Surrogate-model predictions

3C-SiC, first-neighbour pair formed by B on the C sublattice and an extra Mn atom between lattice sites; estimated HSE06; binding energy for B_C(0) + Mn_i(+2) → B_C–Mn_i(+2) 2.23 eV
α-Al2O3, complex of an Ag_Al substitution and Ag on the Al site; estimated HSE06; equilibrium binding energy at mid-gap -1.38 eV
monoclinic ZrO2, Li interstitial directly beside Re substituting for Zr; ML-estimated HSE06; fixed-charge binding energy for Re_Zr(+3) + Li_i(+1) → Re_Zr–Li_i(+4) -0.24 eV
monoclinic HfO2 (P21/c), Ba on Hf's site next to interstitial N; surrogate HSE06; binding energy of the +3 complex 1.14 eV
wurtzite GaN, Be_Ga-N_i complex; surrogate HSE06; pair binding energy at total charge +2 2.75 eV
bulk 2H-WS2, Si on W's site next to a vacancy of S; estimated HSE06 (remark: shallow levels aren't counted); E(-1/-2) − E_VBM 0.87 eV
wurtzite AlN, Y at an Al site beside As at a N site; estimated HSE06; complex binding energy, As_N(+3) + Y_Al(0) → As_N–Y_Al(+3) 0.81 eV
HfZrO4 (Pc), substitutional Zn on the Hf site immediately neighbouring Fe on the Zr sublattice, an ordered alloy; ML-estimated HSE06; neutral complex dissociation energy 0.66 eV
α-quartz SiO2, interstitial hydrogen beside substitutional gallium on the silicon sublattice; estimated HSE06 (remark: shallow levels aren't counted); E(0/-2) − E_VBM 6.44 eV
germanium, extra, interstitial N atom beside the Ge vacancy; surrogate HSE06; energy released by the reaction v_Ge(-1) + N_i(+1) → v_Ge–N_i(0) 2.21 eV
Si-I, complex of Cl at an interstitial site and the Co_i defect at nearest-neighbour separation; ML-predicted HSE06; binding energy, neutral complex from neutral partners 0.93 eV
Cu2O (Pn-3m), extra, interstitial C atom next to a Cu interstitial; surrogate HSE06; energy gain upon C_i(-1) + Cu_i(0) → C_i–Cu_i(-1) 2.02 eV
HfSiO4 (I41/amd), K_Si-V_Si complex; ML-estimated HSE06; E_B (neutral) 3.28 eV
2H-MoS2 (P63/mmc), nearest-neighbour configuration of an interstitial Cl atom and a single Ta atom replacing Mo; surrogate HSE06; neutral binding energy 1.63 eV
zinc-blende InP, Zr on In's site next to interstitial C; ML-HSE06; association energy for Zr_In(+1) + C_i(-1) + e⁻ → Zr_In–C_i(-1) 0.84 eV
argutite (GeO2), Te substituting for O in the first coordination shell of an interstitial H atom; ML-HSE06 (remark: shallow levels aren't counted); thermodynamic charge transition level (+3/+1) from the valence band 0.92 eV
GaSb (F-43m), rhenium migration by the vacancy mechanism, zinc-blende, on Ga's site, paired with a vacancy of Ga, charge -1; ML-estimated r2SCAN; diffusion barrier 1.97 eV
MgO, vanadium in an interstitial position neighboring a magnesium interstitial; surrogate DFT-HSE06; complex binding energy for Mgᵢ²⁺ + vanadiumᵢ⁰ → (Mgᵢ–vanadiumᵢ)²⁺ (positive means attraction) 0.83 eV
β-Ga2O3, interstitial N atom and F on the O sublattice side by side; estimated HSE06; E_B (neutral) 2.41 eV
zinc-blende GaAs, complex of substitutional F on the As sublattice and Hf substituting for Ga; ML-predicted HSE06 (remark: shallow levels aren't counted); transition level for +3/+1 relative to the VBM 0.25 eV